Surrogate-model predictions

rock-salt InTe(111)/cubic LaB6(111) junction; ML-estimated r2SCAN+rVV10; work of separation (WoS): 0.82 J m⁻²
P6/mmm ScB2(10-11) on P63/mmc Sc2O2S(0001); ML-estimated r2SCAN+rVV10 (remark: this method failed a lab check: work of separation); work of separation (WoS): 1.18 J m⁻²
Fm-3m ThGe(100) on Pm-3m YAg(110); ML-estimated r2SCAN+rVV10; work of separation (WoS): 1.85 J m⁻²
cubic SrS(100)/trirutile MgTa2O6(100) junction; ML-estimated r2SCAN+rVV10; work of separation (WoS): 0.54 J m⁻²
cubic SrS(100)/PbFCl-type NdSF(001) junction; ML-estimated r2SCAN+rVV10; work of separation (WoS): 0.43 J m⁻²
cubic YSb(100)/cubic YPt3(110) junction; ML-estimated r2SCAN+rVV10; work of separation (WoS): 2.8 J m⁻²
CuAu(101) on top of ζ-Fe2N-type V2C(111); ML-estimated r2SCAN+rVV10 (remark: this method has passed no lab check, and failed one on pairs that react); interfacial cleavage energy: 2.92 J m⁻²
Zn(0001) on top of fluorite-type NiSi2(110); ML-estimated r2SCAN+rVV10 (remark: this method has passed no lab check, and failed one on pairs that react); interfacial cleavage energy: 1.7 J m⁻²
hexagonal WC(10-10)/tetragonal PrSF(001) junction; ML-estimated r2SCAN+rVV10 (remark: this method failed a lab check: work of separation); work of separation (WoS): 1.46 J m⁻²
tetragonal SnO2(101)/orthorhombic InSbS3(001) junction; ML-estimated r2SCAN+rVV10; work of separation (WoS): 0.68 J m⁻²
Sr(111) on top of rhombohedral perovskite-type LaAlO3(11−20); ML-estimated r2SCAN+rVV10 (remark: this method failed a lab check: a work of adhesion's change between two substrates); interfacial cleavage energy: 0.92 J m⁻²
cubic La(111)/monoclinic PbTi3O7(001) junction; ML-estimated r2SCAN+rVV10 (remark: this method failed a lab check: work of separation); work of separation (WoS): 2.64 J m⁻²
Cu(001) on top of SiO2(001) (α-cristobalite type); ML-estimated r2SCAN+rVV10 (remark: this method failed a lab check: a work of adhesion's change between two substrates); interfacial cleavage energy: 1.61 J m⁻²
monoclinic AlNbO4(110)/orthorhombic Au2O3(010) junction; ML-estimated r2SCAN+rVV10; work of separation (WoS): 1.23 J m⁻²
hexagonal Re(0001)/rhombohedral RbHoS2(0001) junction; ML-estimated r2SCAN+rVV10 (remark: this method failed a lab check: work of separation); work of separation (WoS): 0.38 J m⁻²
fcc Cu(100)/orthorhombic PtSi(101) junction; ML-estimated r2SCAN+rVV10; work of separation (WoS): 2.96 J m⁻²
P63/mmc Pm(0001) on Cmcm VB(010); ML-estimated r2SCAN+rVV10; work of separation (WoS): 3.62 J m⁻²
orthorhombic Hf3AlN(001)/L12 NbIr3(111) junction; ML-estimated r2SCAN+rVV10; work of separation (WoS): 4.54 J m⁻²
monoclinic Pb2O3(100)/orthorhombic AlGaN2(100) [wurtzite (11-20)] junction; ML-estimated r2SCAN+rVV10; work of separation (WoS): 1.3 J m⁻²
P-3m1 Ta2C(0001) on P6422 TaSi2(0001); ML-estimated r2SCAN+rVV10; work of separation (WoS): 5.31 J m⁻²
AlB2-type YSi2(10-10)/trigonal ZrTe2(0001) junction; ML-estimated r2SCAN+rVV10; work of separation (WoS): 0.37 J m⁻²
Sr(001) on top of TiSi2(001) (C54 type); ML-estimated r2SCAN+rVV10 (remark: this method has passed no lab check, and failed one on pairs that react); interfacial cleavage energy: 1.44 J m⁻²
bcc Li(100)/tetragonal Zr2Si(101) junction; ML-estimated r2SCAN+rVV10; work of separation (WoS): 1.76 J m⁻²
Zr(0001) on Mo-ended MoB2(0001) (rhombohedral MoB2 structure); ML-estimated r2SCAN+rVV10 (remark: this method has passed no lab check, and failed one on pairs that react); interfacial cleavage energy: 4.15 J m⁻²
rhombohedral YI3(0001)/cubic ZnS(100) junction; ML-estimated r2SCAN+rVV10; work of separation (WoS): 0.25 J m⁻²
tetragonal TiH2(101)/hexagonal CdSe(10-10) junction; ML-estimated r2SCAN+rVV10 (remark: this method failed a lab check: work of separation); work of separation (WoS): 0.79 J m⁻²
tetragonal CuAl2(211)/hcp Os(0001) junction; ML-estimated r2SCAN+rVV10; work of separation (WoS): 4.36 J m⁻²
rhombohedral RbLuO2(0001)/cubic CsBr(110) junction; ML-estimated r2SCAN+rVV10; work of separation (WoS): 0.24 J m⁻²
Li(110) on top of ilmenite-type ZnTiO3(10−14); ML-estimated r2SCAN+rVV10 (remark: this method failed a lab check: a work of adhesion's change between two substrates); interfacial cleavage energy: 1.92 J m⁻²
cubic SrZrO3(100)/orthorhombic RuSb2(010) junction; ML-estimated r2SCAN+rVV10; work of separation (WoS): 0.63 J m⁻²
P63/mmc VP(10-10) on Fm-3m YH2(111); ML-estimated r2SCAN+rVV10; work of separation (WoS): 1.83 J m⁻²
orthorhombic Pd2B(010)/cubic Ca(110) junction; ML-estimated r2SCAN+rVV10; work of separation (WoS): 2.88 J m⁻²